About these data: all values are estimated by a machine-learned model of the named method and are neither calculated nor measured. Some random noise has been added.

Going by surrogate r2SCAN meta-GGA, the work of adhesion (energy per area to part the interface into relaxed surfaces, leaving the impurity where the energy is lower) for the CuZn(110)/CoSi(110) stack with an amount of fluorine equivalent to 1/4 ML between the layers (remark: not checked against measurements) should be 1.3 J m-2.
Method: surrogate HSE06 hybrid DFT; property: association energy (positive = bound) for neutral defects; structure: a complex of Cd at a substitutional site and C at a substitutional site (Cd$_{\mathrm{Si}}$–C$_{\mathrm{Si}}$) in diamond cubic Si (Fd$\bar{3}$m); value: about 0.7 eV.
Note on the Be2V cluster in diamond-cubic Ge (Fd-3m) after capturing the Ag_i defect: incremental binding energy (separate cluster and interstitial minus the combined complex, all neutral) with surrogate HSE06 hybrid DFT is 3.3 eV.
The predicted pair binding energy for neutral defects (energy released on pairing) for interstitial Al next to interstitial N in diamond-cubic Ge (Fd-3m), using surrogate HSE06 hybrid DFT, is 3.0 eV.
For the La–Ru complex (La_Si–Ru_i) in diamond cubic Si, the binding energy (positive if they attract) (between neutral defects) at the surrogate HSE06 hybrid DFT level of theory is about 2.69 eV.
Here the complex binding energy (positive means attraction) for neutral pair from neutral constituents for the H-N pair (H_Ge–N_i) in diamond-cubic Ge (Fd-3m) is given by surrogate HSE06 hybrid DFT as 2.1 eV.
Modelling boron at an interstitial site at the plane of contact between a-Ho2Si2O7 and Si(001) (remark: an idealized interface; a learned potential made the glass) with surrogate r2SCAN meta-GGA, one finds that the energy of segregation (dopant at the optimal interface site minus dopant in the semiconductor) is about -4.9 eV.
With the surrogate HSE06 hybrid DFT functional, the E_bind for neutral defects (energy cost of separating the pair) for a nearest-neighbor Cl_O–Se_O pair in corundum (alumina) works out to -0.6 eV.
In this work, the pair binding energy for neutral defects (positive means attraction) for P on Ge's site next to Se on Ge's site in zinc-blende SiGe (F-43m, an ordered alloy) at the surrogate HSE06 hybrid DFT level is 0.6 eV.
